Learned estimates of DFT results for materials that may not exist

## Ge (001) covered by AuPb2
ML-r2SCAN with HSE06 band edges results
remark: this method failed a lab check
electron Schottky barrier: 0.67 eV